Approximate values from a learned model.

[ML-HSE06 on a learned potential's paths] tetragonal aluminium niobate (AlNbO4) (space group #141), Vac_Al migration, ion charge: 3, path: the easiest: activation energy for migration = 1.77 eV